Surrogate-model predictions

- P-4m2 AlInAs2(001) [zincblende (100)] on P63/mmc CuScO2(11-20): estimated r²SCAN+rVV10 work of separation 1.06 J/m²
- MnGa (001) with an Os (0001) overlayer: estimated r²SCAN+rVV10 work of separation 4.98 J/m²
- KYS2 (10-14) with a GdTaO4 (001) overlayer: estimated r²SCAN+rVV10 work of separation 0.7 J/m²
- V5Si3 (100) with a Co2B (101) overlayer: estimated r²SCAN+rVV10 work of separation 4.94 J/m²
- TmIn3 (100) with a Pt3Si (11-1) overlayer: estimated r²SCAN+rVV10 work of separation 3.12 J/m²
- Si2N2O (010) with a Ni3P (101) overlayer: estimated r²SCAN+rVV10 (remark: this method failed a lab check: work of separation) work of separation 2.02 J/m²
- Ra (110) with a Ti2O (0001) overlayer: estimated r²SCAN+rVV10 work of separation 1.74 J/m²
- BiF3 (101) with an Au (110) overlayer: estimated r²SCAN+rVV10 (remark: this method failed a lab check: work of separation) work of separation 0.49 J/m²